Estimates from a network trained on simulations for possibly hypothetical materials (not first-principles results)

When GdIn13Se21 (space group R3) is calculated with ML-r2SCAN+rVV10, the bulk elastic modulus is 47.8 GPa.
We ran ML-r2SCAN on Sr3Au2P4 (space group C2/m) and found that its bulk elastic modulus is 65 GPa.
We ran ML-r2SCAN+rVV10 on NbMo2O6 (space group P4_2/mnm) and found that its bulk elastic modulus is 244 GPa.
When C12H24CaCl2Br6O7 (space group C2) is calculated with ML-r2SCAN+rVV10, the bulk elastic modulus is 13.5 GPa.
We ran ML-r2SCAN on TaV4C5 (space group Immm) and found that its bulk elastic modulus is 317 GPa.
We ran ML-r2SCAN+U on Mg2Pt3Hf2O12 (space group P-1) and found that its bulk elastic modulus is 148 GPa.
When PbCaTeS6 (space group P312) is calculated with ML-r2SCAN+rVV10, the bulk elastic modulus is 38.4 GPa.
We ran ML-r2SCAN on MnPd3Ga (space group C2/c) and found that its bulk elastic modulus is 153 GPa.